formula  symmetry  system  theory  result
ScPS  P4/nmm  (100) surface  ML-r2SCAN  surface energy 0.69 J m-2
Ti6Ga2C  Fm-3m  -  ML-r2SCAN  plasma energy 2.00 eV